Estimates for ideal, clean interfaces

hexagonal Ru(0001) with a D8m W5Si3(100) overlayer; estimated r2SCAN+rVV10; work per unit area to separate the interface into two free surfaces 3.45 J m⁻²
orthorhombic BaBr2(100) with a cubic NaBr(110) overlayer; estimated r2SCAN+rVV10; work per unit area to separate the interface into two free surfaces 0.25 J m⁻²
P63/mmc Zr(0001) on Pm-3m BaSnO3(100); estimated r2SCAN+rVV10 (remark: this method failed a lab check: work of separation); work per unit area to separate the interface into two free surfaces 4.19 J m⁻²
rhombohedral AgScO2(01-12) with a cubic Li2AgSb(110) overlayer; estimated r2SCAN+rVV10; work per unit area to separate the interface into two free surfaces 1.28 J m⁻²
hexagonal Pm(0001) with a rhombohedral Pd20Te7(11-20) overlayer; estimated r2SCAN+rVV10; work per unit area to separate the interface into two free surfaces 3.18 J m⁻²
SnO2(110)–Bi(0001) interface; estimated r2SCAN+rVV10 (remark: this method failed a lab check: a work of adhesion's change between two substrates); reversible work per unit area to separate the interface into two free surfaces 0.7 J m⁻²
Pm-3m Cu3Au(100) on Pnma Ni2Si(001); estimated r2SCAN+rVV10; work per unit area to separate the interface into two free surfaces 3.47 J m⁻²
cubic SrTe(100) with a hexagonal MoP(10-10) overlayer; estimated r2SCAN+rVV10 (remark: this method failed a lab check: work of separation); work per unit area to separate the interface into two free surfaces 0.73 J m⁻²
tetragonal CuBSe2(101) with a cubic Rb2Se(110) overlayer; estimated r2SCAN+rVV10; work per unit area to separate the interface into two free surfaces 0.75 J m⁻²
hexagonal Zr(10-11) with a tetragonal Ta5Si3(211) overlayer; estimated r2SCAN+rVV10; work per unit area to separate the interface into two free surfaces 4.04 J m⁻²
Fm-3m Na2S(110) on Fm-3m Na2Te(111); estimated r2SCAN+rVV10; work per unit area to separate the interface into two free surfaces 0.47 J m⁻²
rhombohedral Sr2NBr(10-14) with a trigonal BaMg2Bi2(10-11) overlayer; estimated r2SCAN+rVV10; work per unit area to separate the interface into two free surfaces 0.63 J m⁻²
trigonal Ta2C(0001) with a B2 LiTl(100) overlayer; estimated r2SCAN+rVV10; work per unit area to separate the interface into two free surfaces 2.47 J m⁻²
orthorhombic GeSe(100) with a cubic Cs2TeBr6(111) overlayer; estimated r2SCAN+rVV10; work per unit area to separate the interface into two free surfaces 0.24 J m⁻²
hexagonal Zr3Al3C5(0001) with a body-centered cubic Mo(111) overlayer; estimated r2SCAN+rVV10; work per unit area to separate the interface into two free surfaces 3.07 J m⁻²
cubic LiCl(100) with a cubic LaPb3(111) overlayer; estimated r2SCAN+rVV10 (remark: this method failed a lab check: work of separation); work per unit area to separate the interface into two free surfaces 0.36 J m⁻²
rhombohedral LaAlO3(01-12) with an anticotunnite Cs2S(100) overlayer; estimated r2SCAN+rVV10; work per unit area to separate the interface into two free surfaces 1.12 J m⁻²
Pnma Mg2SiO4(100) on P-3m1 Tm2O2S(01-11); estimated r2SCAN+rVV10; work per unit area to separate the interface into two free surfaces 1.02 J m⁻²
P63/mcm Ti5Si3(10-10) on Pm-3m RuAl(110); estimated r2SCAN+rVV10; work per unit area to separate the interface into two free surfaces 5.03 J m⁻²
P4/mmm TiAlN2(001) [rock salt (100)] on Imm2 Cu2GeTe3(010); estimated r2SCAN+rVV10; work per unit area to separate the interface into two free surfaces 1.11 J m⁻²
monoclinic Nb2Se(100) with a tetragonal Pt2Si(112) overlayer; estimated r2SCAN+rVV10; work per unit area to separate the interface into two free surfaces 2.19 J m⁻²
Pmmn Cu3Sn(100) on P21/c MoO2(10-1); estimated r2SCAN+rVV10; work per unit area to separate the interface into two free surfaces 1.14 J m⁻²
sulvanite-type Cu3TaTe4(110) with an orthorhombic LaYO3(001) overlayer; estimated r2SCAN+rVV10; work per unit area to separate the interface into two free surfaces 0.8 J m⁻²
rhombohedral Fe2O3(0001) with a hexagonal Na3P(10-10) overlayer; estimated r2SCAN+rVV10; work per unit area to separate the interface into two free surfaces 2.25 J m⁻²